Co4Ta6Mo6InGeC9 (Cm), (100) surface / an ML model of the study of adsorption in HSE06+D4 (starting from r²SCAN's structures) / adsorption energy E_ads of OH calculated using HSE06 with the D4 dispersion correction: -0.71 eV
Y4Ge5Si2 (No. 10) / ML-DFT-r2SCAN / shear modulus: 47.0 GPa
interface between Ti3Cu and a-ZrO2, with 7 O/nm² at the interface / ML-DFT-r2SCAN (remark: a learned potential made the glass) / ideal work of separation with unrelaxed surfaces: 3.77 J/m²
Ti2AlN (No. 166), neutral nitrogen-site vacancy, N-rich conditions / ML-DFT-r2SCAN / formation energy: 4.58 eV
HgZn2Se3 (Imm2) / ML-DFT-r2SCAN / ε_∞ (r2SCAN): 7.86
Na2GeS3 (No. 14) / ML-DFT-HSE06 / estimated energy band gap: 3.61 eV
β-zirconium nitride chloride, at T = 300 K / ML-r²SCAN+rVV10 / lattice contribution to thermal conductivity in the isotopically pure limit: 15.1 W m⁻¹ K⁻¹
C8H4O4Ba (No. 5) / ML-DFT-HSE06 / estimated energy band gap: 4.49 eV
LaAu2Al4 (No. 62) / ML-DFT-r2SCAN / K_0: 103 GPa
interface between crystalline Sn3WAu4 and a-ZrO2, with 2 O/nm² at the interface / ML-DFT-r2SCAN (remark: a learned potential made the glass; this method failed a lab check) / Φ_m,eff: 4.51 eV
calcium metasilicate (No. 15), native oxygen interstitial / ML-DFT-HSE06 (remark: further charges may be stable) / (1+/0) donor level above the valence band: 0.93 eV
SrAg2 (No. 62) / ML-DFT-r2SCAN / E_f: -0.26 eV per atom